# Approximate values from a learned model for materials that may not exist (not calculations)

ML-r2SCAN+rVV10 gives a PdBi₂ contact to PtTe₂ monolayer a work of adhesion W_adh for rigid separation of 0.46 J m-2.
ML-r2SCAN+rVV10 predicts that Ca5BiSbO2 (P4/mmm) has a CBM effective mass of 0.30 m_e.